We used a machine-learned model to estimate what the named method would give for every value below; these are not calculations or measurements. Some random noise has been added.

Result for the interface between La(111) and CrB-structured TaB(111) containing hydrogen at an areal density of 9.8 nm^-2 (remark: this method has passed no lab check, and failed one on pairs that react), ML-estimated r2SCAN+rVV10 level, relaxed work of separation (impurity left on the energetically preferred surface): about 2.5 J/m^2.
[ML-estimated r2SCAN] The work of separation for a layer of Ag(001) on a substrate of ζ-Fe2N-structured V2C(110) with 0.44 ML of fluorine sandwiched between them (remark: not checked against measurements) is 0.7 J/m^2.
This section concerns the Rh(111)/Si-terminated X1 oxyorthosilicate-structured La2SiO5(010) interface with manganese at a coverage of 0.50 ML (remark: not checked against measurements), whose work of separation in ML-estimated r2SCAN is 1.1 J/m^2.
At the ML-estimated r2SCAN level, the relaxed interfacial work of separation for In(101) on C40-structured TaSi2(11-21) with 2.6 atoms of nitrogen per square nanometre between them (remark: not checked against measurements) is 1.17 J/m^2.
ML-estimated r2SCAN relaxed work of adhesion for the TiN(001)-on-ZrO2(100) (polar orthorhombic hafnia type) interface carrying 9.3e14 atoms/cm² of sulfur (remark: not checked against measurements): 0.1 J/m^2.
Next is Cr(110)/A-type sesquioxide-structured La2O3(0001) with oxygen at 0.17 monolayer coverage between film and substrate (remark: this method failed a lab check: a work of adhesion's change between two substrates), where ML-estimated r2SCAN+rVV10 puts the relaxed work of separation (impurity left on the energetically preferred surface) at about 1.7 J/m^2.
When Os(0001) in contact with TaN(10-11) (ε-TaN type) across an interface containing zirconium impurities at 1.8e14 cm⁻² (remark: this method has passed no lab check, and failed one on pairs that react) is treated with ML-estimated r2SCAN+rVV10, the relaxed interfacial work of separation is about 3.1 J/m^2.
Our ML-estimated r2SCAN+rVV10 estimate of the work of separation (relaxed, with the impurity staying on whichever surface gives the lower energy) for the Pd(111)/Pt-terminated delafossite-structured PtCoO2(0001) junction incorporating chlorine at an areal density of 4.2 nm^-2 (remark: this method has passed no lab check, and failed one on pairs that react) is about 2.01 J/m^2.
Note on Cd(0001) bonded to FeSi-structured RhSi(001) with 8.2 atoms of oxygen per square nanometre in between (remark: this method has passed no lab check, and failed one on pairs that react): relaxed separation work (lower of the values for leaving the impurity on the film or on the substrate) with ML-estimated r2SCAN+rVV10 is 1.3 J/m^2.
In ML-estimated r2SCAN+rVV10, the relaxed film-substrate work of separation associated with rutile-structured IrO2(110) coated with Pt(111), with 0.58 ML of chlorine at the boundary (remark: this method has passed no lab check, and failed one on pairs that react) is 1.2 J/m^2.
The ML-estimated r2SCAN+rVV10 number for the relaxed work of separation (cost per unit area of detaching the film, with the impurity on the more favourable face) of V(110) bonded to bixbyite-structured Y2O3(110) with 11.4 atoms/nm² of silicon in between (remark: this method failed a lab check: a work of adhesion's change between two substrates) is 1.47 J/m^2.
Property: work of separation (relaxed, with the impurity staying on whichever surface gives the lower energy); system: the Be(0001)/B-terminated aluminium diboride-structured TaB2(0001) interface with 6.9e14 boron atoms per square centimetre (remark: not checked against measurements); ML-estimated r2SCAN value: 1.7 J/m^2.
The ML-estimated r2SCAN prediction for the interfacial work of separation of a layer of Sc(0001) on a substrate of CrB-structured VB(111) with oxygen impurities at 1.3e15 cm⁻² sandwiched between them (remark: not checked against measurements) is 2.3 J/m^2.
Checked the ML-estimated r2SCAN relaxed work of separation for Al(001)/Ga2O3(010) (β-gallia type) with carbon at 1.50 monolayer coverage between film and substrate (remark: not checked against measurements) and got about 1.5 J/m^2.
For the Pd(111)/ZrO2(111) (baddeleyite type) junction incorporating 8.1 atoms/nm² of boron (remark: not checked against measurements), the relaxed work of separation expected from ML-estimated r2SCAN is 0.9 J/m^2.
For the Al(111)/Ti-terminated Mn5Si3-structured Ti5Si3(0001) junction incorporating boron at a coverage of 0.29 ML (remark: this method has passed no lab check, and failed one on pairs that react), we find the ML-estimated r2SCAN+rVV10 interfacial work of separation (both surfaces relaxed, impurity retained by the one that binds it more strongly) to be 2.4 J/m^2.
